# Predictions of a model fitted to DFT for real and hypothetical materials (not first-principles results)

indium arsenide/Hg0.5Zn0.5Se interface, strained to GaSb (001); ML-HSE06 + SOC (remark: this method failed a lab check); conduction band offset (Hg0.5Zn0.5Se relative to InAs) 0.00 eV
In0.625Ga0.375As/AlAs0.625P0.375 on InP(001); ML-HSE06 + SOC (remark: this method failed a lab check); conduction band offset (AlAs0.625P0.375 relative to In0.625Ga0.375As) 0.52 eV
In0.375Ga0.625As/In0.1875Al0.0625Ga0.75As0.5Sb0.5 interface, strained to GaSb (110); ML-HSE06 + SOC (remark: this method failed a lab check); conduction band offset (In0.1875Al0.0625Ga0.75As0.5Sb0.5 relative to In0.375Ga0.625As) 0.49 eV
Zn0.75Cd0.25S0.625Te0.375/In0.875Al0.125P interface, strained to GaSb (001); ML-HSE06 + SOC (remark: this method failed a lab check); conduction band offset (In0.875Al0.125P relative to Zn0.75Cd0.25S0.625Te0.375) -0.15 eV
Zn0.4375Cd0.5625Se/InAs0.125P0.875 interface, strained to GaSb (001); ML-HSE06 + SOC (remark: this method failed a lab check); conduction band offset (InAs0.125P0.875 relative to Zn0.4375Cd0.5625Se) -0.08 eV
In0.25Al0.75As0.1875P0.8125/GaP on GaAs(001); ML-HSE06 + SOC (remark: this method failed a lab check); conduction band offset (GaP relative to In0.25Al0.75As0.1875P0.8125) 0.03 eV
Al0.125Ga0.875As0.5625P0.4375/Al0.4375Ga0.5625As on GaAs(001); ML-HSE06 + SOC (remark: this method failed a lab check); conduction band offset (Al0.4375Ga0.5625As relative to Al0.125Ga0.875As0.5625P0.4375) 0.09 eV
In0.1875Ga0.8125Sb/In0.1875Al0.8125As0.3125Sb0.6875 on InAs0.5P0.5(001); ML-HSE06 + SOC (remark: this method failed a lab check); conduction band offset (In0.1875Al0.8125As0.3125Sb0.6875 relative to In0.1875Ga0.8125Sb) 0.30 eV
In0.375Ga0.625As/In0.8125Al0.1875As0.0625P0.9375 interface, strained to MgS0.5Te0.5 (110); ML-HSE06 + SOC (remark: this method failed a lab check); conduction band offset (In0.8125Al0.1875As0.0625P0.9375 relative to In0.375Ga0.625As) 0.54 eV
Si0.71875Ge0.28125/Si0.09375Ge0.84375Sn0.0625 on Si(001); ML-HSE06 + SOC (remark: this method failed a lab check); conduction band offset (Si0.09375Ge0.84375Sn0.0625 relative to Si0.71875Ge0.28125) 0.20 eV
gallium nitride/Al0.5Ga0.5As interface, strained to GaN (0001); ML-HSE06 + SOC (remark: this method failed a lab check); conduction band offset (Al0.5Ga0.5As relative to GaN) 0.29 eV
In0.0625Al0.9375As0.5P0.5/In0.5625Ga0.4375As0.1875P0.8125 interface, strained to GaAs (110); ML-HSE06 + SOC (remark: this method failed a lab check); conduction band offset (In0.5625Ga0.4375As0.1875P0.8125 relative to In0.0625Al0.9375As0.5P0.5) 0.01 eV
Cd0.3125Mg0.6875Te/Hg0.625Cd0.375Se0.25Te0.75 interface, strained to MgTe (001); ML-HSE06 + SOC (remark: this method failed a lab check); conduction band offset (Hg0.625Cd0.375Se0.25Te0.75 relative to Cd0.3125Mg0.6875Te) -1.56 eV
gallium antimonide/AlAs0.25Sb0.75 interface, strained to In0.5Al0.5Sb (110); ML-HSE06 + SOC (remark: this method failed a lab check); conduction band offset (AlAs0.25Sb0.75 relative to GaSb) 0.52 eV
Al0.1875Ga0.8125N/In0.125Ga0.875N on In0.0625Al0.9375N(0001); ML-HSE06 + SOC (remark: this method failed a lab check); conduction band offset (In0.125Ga0.875N relative to Al0.1875Ga0.8125N) -0.61 eV
In0.5Ga0.5As/CdS0.75Te0.25 interface, strained to GaSb (001); ML-HSE06 + SOC (remark: this method failed a lab check); conduction band offset (CdS0.75Te0.25 relative to In0.5Ga0.5As) 0.36 eV
Zn0.0625Mg0.9375S0.4375Te0.5625/Zn0.25Cd0.75Se on GaSb(001); ML-HSE06 + SOC (remark: this method failed a lab check); conduction band offset (Zn0.25Cd0.75Se relative to Zn0.0625Mg0.9375S0.4375Te0.5625) -1.32 eV
Hg0.1875Zn0.8125Se/germanium interface, strained to Si0.25Ge0.75 (001); ML-HSE06 + SOC (remark: this method failed a lab check); conduction band offset (Ge relative to Hg0.1875Zn0.8125Se) 0.25 eV
AlAs0.4375P0.5625/In0.25Ga0.75As0.5625Sb0.4375 interface, strained to GaAs (110); ML-HSE06 + SOC (remark: this method failed a lab check); conduction band offset (In0.25Ga0.75As0.5625Sb0.4375 relative to AlAs0.4375P0.5625) -0.03 eV
GaAs0.875P0.125/GaAs on AlAs0.5625P0.4375(001); ML-HSE06 + SOC (remark: this method failed a lab check); conduction band offset (GaAs relative to GaAs0.875P0.125) -0.07 eV
InAs0.8125N0.1875/In0.5625Ga0.4375Sb on InP(001); ML-HSE06 + SOC (remark: this method failed a lab check); conduction band offset (In0.5625Ga0.4375Sb relative to InAs0.8125N0.1875) 0.76 eV
indium arsenide/Zn0.0625Cd0.9375S0.9375Se0.0625 interface, strained to InP (001); ML-HSE06 + SOC (remark: this method failed a lab check); conduction band offset (Zn0.0625Cd0.9375S0.9375Se0.0625 relative to InAs) 0.30 eV
indium arsenide/In0.6875Al0.3125As0.75Sb0.25 interface, strained to InAs (001); ML-HSE06 + SOC (remark: this method failed a lab check); conduction band offset (In0.6875Al0.3125As0.75Sb0.25 relative to InAs) 0.46 eV
In0.3125Al0.6875As/Al0.8125Ga0.1875As interface, strained to In0.25Ga0.75As (001); ML-HSE06 + SOC (remark: this method failed a lab check); conduction band offset (Al0.8125Ga0.1875As relative to In0.3125Al0.6875As) -0.13 eV
Al0.25Ga0.75As0.75Sb0.25/In0.125Al0.875As on InP(001); ML-HSE06 + SOC (remark: this method failed a lab check); conduction band offset (In0.125Al0.875As relative to Al0.25Ga0.75As0.75Sb0.25) 0.19 eV
gallium arsenide/In0.8125Al0.1875As interface, strained to InAs (001); ML-HSE06 + SOC (remark: this method failed a lab check); conduction band offset (In0.8125Al0.1875As relative to GaAs) 0.05 eV
zinc oxide/In0.125Al0.875N interface, strained to Cd0.25Zn0.75O (0001); ML-HSE06 + SOC (remark: this method failed a lab check); conduction band offset (In0.125Al0.875N relative to ZnO) 0.99 eV
GaAs0.8125Sb0.1875/Ge0.875Sn0.125 on GaAs(110); ML-HSE06 + SOC (remark: this method failed a lab check); conduction band offset (Ge0.875Sn0.125 relative to GaAs0.8125Sb0.1875) -0.22 eV
In0.5625Ga0.4375As/cadmium selenide interface, strained to InP (001); ML-HSE06 + SOC (remark: this method failed a lab check); conduction band offset (CdSe relative to In0.5625Ga0.4375As) 0.00 eV
Al0.75Ga0.25As/Si0.875Ge0.125 on Si(001); ML-HSE06 + SOC (remark: this method failed a lab check); conduction band offset (Si0.875Ge0.125 relative to Al0.75Ga0.25As) -0.21 eV
Mg0.125Zn0.875O/Al0.625Ga0.375N interface, strained to ZnO (0001); ML-HSE06 + SOC (remark: this method failed a lab check); conduction band offset (Al0.625Ga0.375N relative to Mg0.125Zn0.875O) 0.89 eV
In0.75Al0.25P/In0.6875Ga0.3125P on GaAs(001); ML-HSE06 + SOC (remark: this method failed a lab check); conduction band offset (In0.6875Ga0.3125P relative to In0.75Al0.25P) -0.23 eV